Formula & Space group & Method & Remark & Estimated bandgap [eV] \\
\hline
At3ClF2 & R-3 & ML-HSE06 & - & 1.9 \\
CsK2InSe3 & #82 & ML-HSE06+D3 & - & 2.9 \\
SiPPtWO7 & #2 & ML-HSE06 & - & 1.7 \\
Sr5PbO6 & #12 & ML-HSE06 & - & 4.1 \\
SrCoSi3 & #107 & ML-HSE06 & - & 0.0 \\
Ca10Ge6Cl & #129 & ML-HSE06 & - & 0.0 \\
ordered InSb0.75P0.25 & #166 & ML-DD-r2SCANH with spin-orbit coupling & - & 0.1 \\
Sr5CaBr12 & #12 & ML-HSE06 & - & 5.6 \\
Bi4ZnS7 & I4/mmm & ML-HSE06 & - & 1.0 \\
CaCoIrSi2 & I-4m2 & ML-HSE06 & - & 0.0 \\
Sc4In2Se6S3 & #5 & ML-HSE06 & - & 1.9 \\
ZrTa2C6O18 & #8 & ML-HSE06 & - & 4.0 \\
HgCdSnS4 & #82 & ML-HSE06 & - & 2.1 \\
HfVO4 & #29 & ML-HSE06 & - & 2.5 \\
Re7PoO24 & #1 & ML-HSE06 & - & 0.9 \\
AsTeS5 & P1 & ML-G0W0 with spin-orbit coupling & - & 2.0 \\
Na2Sc2SnSe6 & #12 & ML-HSE06 & - & 1.4 \\
Mg4ReWF16 & P-1 & ML-HSE06 & - & 2.3 \\
Mg2MnO3 & Cmc21 & ML-HSE06+D3 & - & 3.3 \\
Al2Zn3O6 & #217 & ML-HSE06 & - & 4.2 \\
B8H10N2O2 & #4 & ML-HSE06 & - & 5.6 \\
Gd7Dy2Al5Te3O18 & #88 & ML-HSE06 & 4f levels left out & 2.6 \\
Cu2MgSiSe4 & #7 & ML-HSE06 & - & 2.3 \\
FrTe2S3 & #166 & ML-HSE06 & - & 1.2 \\
K2Mn3S4 & #13 & ML-G0W0 with spin-orbit coupling & - & 3.6 \\
La8YCu7O24 & #221 & ML-HSE06 & - & 0.0 \\
ordered RhAl0.5Ga0.5 & #123 & ML-HSE06 & - & 0.0 \\
Sc5PS5 & C2/m & ML-HSE06 & - & 0.0 \\
Ca2PtTiO6 & #225 & ML-HSE06 & - & 2.7 \\
Rb3OsH7 & #42 & ML-HSE06 & - & 3.7 \\
ZnIrNbO6 & #102 & ML-HSE06 & - & 1.6 \\
K3Tm(AsO4)2 & #164 & ML-HSE06 & 4f levels left out & 5.9 \\